Machine-learning estimates

When amorphous B79Ti21 oxide is calculated with ML-r2SCAN meta-GGA (remark: a learned potential made the glass), the static dielectric constant is 5.84.